{"compound": "Rb₂PdPtBi₄", "space_group": "Amm2", "method": "ML-r²SCAN+rVV10", "unscreened free-carrier plasma energy ħω_p [eV]": 3.43}
{"compound": "Fe₃C", "space_group": "R3̄m", "method": "ML-DFT-r2SCAN", "unscreened free-carrier plasma energy ħω_p [eV]": 4.19}
{"compound": "Ba3Sr3LaIr16Os", "space_group": "Cm", "method": "ML-DFT-r2SCAN", "unscreened free-carrier plasma energy ħω_p [eV]": 2.53}
{"compound": "Hf₂BrPd", "space_group": "P4/mmm", "method": "ML-DFT-r2SCAN", "unscreened free-carrier plasma energy ħω_p [eV]": 3.95}
{"compound": "BaSrAlSi₃", "space_group": "R3m", "method": "ML-DFT-r2SCAN", "unscreened free-carrier plasma energy ħω_p [eV]": 3.54}
{"compound": "Sr2AgAu6Cu", "space_group": "P4/mnc", "method": "ML-DFT-r2SCAN", "unscreened free-carrier plasma energy ħω_p [eV]": 4.64}
{"compound": "Ti₅VC₄", "space_group": "C2/m", "method": "ML-DFT-r2SCAN", "unscreened free-carrier plasma energy ħω_p [eV]": 2.54}
{"compound": "Pd3Ir2Ag", "space_group": "P-3m1", "method": "ML-DFT-r2SCAN", "unscreened free-carrier plasma energy ħω_p [eV]": 5.64}
{"compound": "Ba₂Zn₁₅Ga₁₀Au₅", "space_group": "P4/mmm", "method": "ML-DFT-r2SCAN", "unscreened free-carrier plasma energy ħω_p [eV]": 4.77}
{"compound": "ThAl3", "space_group": "Pm-3m", "method": "ML-DFT-r2SCAN", "unscreened free-carrier plasma energy ħω_p [eV]": 6.45}
{"compound": "LaPd2Zn3", "space_group": "P6/mmm", "method": "ML-DFT-r2SCAN", "unscreened free-carrier plasma energy ħω_p [eV]": 5.75}
{"compound": "Sc₃SbAs₄", "space_group": "Pm3̄m", "method": "ML-r²SCAN+rVV10", "unscreened free-carrier plasma energy ħω_p [eV]": 3.23}
{"compound": "Hf₂GeAl", "space_group": "P2₁/m", "method": "ML-DFT-r2SCAN", "unscreened free-carrier plasma energy ħω_p [eV]": 4.01}
{"compound": "PdSb₃", "space_group": "I4/m", "method": "ML-DFT-r2SCAN", "unscreened free-carrier plasma energy ħω_p [eV]": 4.33}
{"compound": "Fe₂In₃", "space_group": "I4/mmm", "method": "ML-DFT-r2SCAN", "unscreened free-carrier plasma energy ħω_p [eV]": 4.22}
{"compound": "SrCa₂", "space_group": "P3̄m1", "method": "ML-DFT-r2SCAN", "unscreened free-carrier plasma energy ħω_p [eV]": 3.23}